Properties predicted by machine learning for possibly hypothetical materials:

ML-r2SCAN+rVV10 predicts that Ba$_{2}$Cl$_{6}$CuLi (Fm-3m) has a distance to the next conduction band of its spin of 0.2 eV.

ML-r²SCAN predicts that KNaMnS2 (I-4m2) has a distance to the next conduction band of its spin of 0.1 eV.

ML-r2SCAN+U gives Cl$_{7}$Cr$_{3}$KMo$_{2}$O$_{7}$ (C2) a distance to the next conduction band of its spin of 0.0 eV.

ML-r²SCAN gives BaCaCu$_{2}$O$_{10}$Y$_{4}$ (Pmc2$_{1}$) a distance to the next conduction band of its spin of 0.0 eV.

ML-r2SCAN+rVV10 gives GdITe (Pmmn) a distance to the next conduction band of its spin of 0.0 eV.

ML-r²SCAN gives CrPTe (C2/c) a distance to the next conduction band of its spin of 0.1 eV.

ML-r²SCAN predicts that Ce3GaN5 (I4/mcm) has a distance to the next conduction band of its spin of 0.0 eV.

ML-r2SCAN+U predicts that F$_{6}$FeP (R-3) has a distance to the next conduction band of its spin of 0.2 eV.

ML-r2SCAN+rVV10 gives F$_{6}$Fr$_{2}$Re (R-3) a distance to the next conduction band of its spin of 0.0 eV.

ML-r²SCAN predicts that B$_{6}$H$_{24}$MnNaY (P-1) has a distance to the next conduction band of its spin of 0.3 eV.

ML-r²SCAN predicts that K2BaOs2O7 (P-1) has a distance to the next conduction band of its spin of 0.0 eV.

ML-r²SCAN predicts that Gd3ErMn12As12 (P21/m) has a distance to the next conduction band of its spin of 0.0 eV.

ML-r2SCAN+rVV10 gives RbRu(FH3)6(ClO4)2Cl2 (R-3) a distance to the next conduction band of its spin of 2.1 eV.

ML-r²SCAN predicts that Ge$_{2}$MnS$_{14}$Sc$_{6}$ (P3) has a distance to the next conduction band of its spin of 0.0 eV.

ML-r2SCAN+U gives MnHf2O6 (P42/mnm) a distance to the next conduction band of its spin of 0.1 eV.

ML-r2SCAN+rVV10 gives Na8NpS6 (R-3) a distance to the next conduction band of its spin of 0.0 eV.